These calculated values have been blurred a little, so none is exact

compound, symmetry, system, functional, remark, result
HfO2, Pca21, O vacancy next to Sc at the Hf position, approximate HSE06 hybrid DFT, -, acceptor level (0/-) above Ev 4.09 eV
SiC, P63mc, "S migration by the interstitial mechanism, 4H, charge +2, unpaired electrons: 2", approximate HSE06 hybrid DFT, "The search reached its limit of time before it had tried every likely hop, so a lower path is likelier than usual; In r2SCAN, with 0 unpaired electrons, a form that isn't compact lies up to 1.0 eV below the one that the barrier counts from; In r2SCAN, in the spin of this record, a form with the displaced host atom further from the guest, or the host further rearranged, lies up to 0.4 eV below the lowest compact form; If the spin changes on the way, to 0 unpaired electrons, the barrier in r2SCAN could be as low as 2.37 eV; If the spin changes on the way, to 0 unpaired electrons, the barrier in HSE06 could be as low as 2.30 eV", 2D migration barrier in the (0 0 1) plane 2.39 eV
beta-Ga2O3, C2/m, interstitial H next to interstitial O, approximate HSE06 hybrid DFT, the host may rearrange around H_i–O_i(0), association energy for neutral pair from neutral constituents (positive means attraction) 0.95 eV
corundum (Al2O3), -, La at the Al position next to Ca at the Al position, approximate HSE06 hybrid DFT, the host may rearrange around Ca_Al–La_Al(+1), double donor level (2+/+) above Ev 0.44 eV